Compound, Symmetry, Functional, Estimated band gap Eg [eV]
Cu3CoBe6Ba2, #173, ML-r²SCAN, 0.00